Estimated by a model fitted to DFT

estimated HSE06 hybrid DFT predicts that tantalum on the hafnium site next to the carbon interstitial in m-HfO₂ (remark: shallow levels aren't counted) has a transition level ε(−1/−2) measured from the VBM of 4.91 eV.